Estimated by a model fitted to DFT

- monoclinic ZrO₂, complex formed by fluorine at the oxygen position and sulfur at the oxygen position: surrogate HSE06 hybrid DFT (remark: shallow levels aren't counted) transition level above valence band (+7/+5) 0.85 eV
- monoclinic HfO2 (P21/c), N on O's site next to a vacancy of Hf: estimated HSE06 hybrid DFT (remark: shallow levels aren't counted) transition level above valence band (+4/+3) 0.27 eV
- Si2N2O (Cmc21), interstitial Cu next to interstitial Na: ML-predicted HSE06 hybrid DFT (remark: shallow levels aren't counted) transition level above valence band (+2/0) 3.63 eV
- monoclinic ordered Hf₀.₅Zr₀.₅O₂ (Pc, #7), complex formed by rhenium at the zirconium position and silicon at the hafnium position, atomically ordered alloy: ML-HSE06 hybrid DFT (remark: shallow levels aren't counted) transition level above valence band (-3/-4) 5.37 eV
- rutile SnO2 (P42/mnm), Hf on Sn's site next to interstitial Mn: ML-HSE06 hybrid DFT (remark: shallow levels aren't counted) transition level above valence band (+4/+3) 0.57 eV
- monoclinic Ga₂O₃, complex formed by iron at the gallium position and an interstitial potassium atom: estimated HSE06 hybrid DFT (remark: shallow levels aren't counted) transition level above valence band (+1/0) 3.19 eV
- MgO, complex formed by nitrogen at the oxygen position and an interstitial potassium atom: ML-HSE06 hybrid DFT (remark: shallow levels aren't counted) transition level above valence band (+2/+1) 0.66 eV
- α-quartz SiO₂, complex formed by beryllium at the silicon position and yttrium at the silicon position: ML-estimated HSE06 hybrid DFT (remark: shallow levels aren't counted) transition level above valence band (+1/0) 1.07 eV
- monoclinic InGaZnO₄ (P2/m, #10), complex formed by lithium at the zinc position and sodium at the zinc position, atomically ordered alloy: ML-HSE06 hybrid DFT (remark: shallow levels aren't counted) transition level above valence band (0/-1) 0.68 eV
- β-Si₃N₄ (P6₃/m, #176), complex formed by cadmium at the silicon position and tin at the silicon position: ML-predicted HSE06 hybrid DFT (remark: shallow levels aren't counted) transition level above valence band (0/-1) 0.89 eV
- bixbyite In₂O₃, complex formed by copper at the indium position and an oxygen interstitial: estimated HSE06 hybrid DFT (remark: shallow levels aren't counted) transition level above valence band (+2/+1) 0.5 eV
- rutile GeO₂ (P4₂/mnm, #136), complex formed by lanthanum at the germanium position and titanium at the germanium position: ML-HSE06 hybrid DFT (remark: shallow levels aren't counted) transition level above valence band (0/-1) 0.92 eV
- 4H-SiC (P63mc), Br on Si's site next to Ti on C's site: estimated HSE06 hybrid DFT (remark: shallow levels aren't counted) transition level above valence band (+2/+1) 1.1 eV
- alpha-Al₂O₃, complex formed by boron at the aluminum position and chlorine at the oxygen position: estimated HSE06 hybrid DFT (remark: shallow levels aren't counted) transition level above valence band (+3/+2) 0.07 eV
- cubic Y2O3 (Ia-3), Zr on Y's site next to interstitial Fe: estimated HSE06 hybrid DFT (remark: shallow levels aren't counted) transition level above valence band (+2/+1) 3.42 eV
- wurtzite AlN (P63mc), Li on Al's site next to N on Al's site: estimated HSE06 hybrid DFT (remark: shallow levels aren't counted) transition level above valence band (-1/-2) 3.36 eV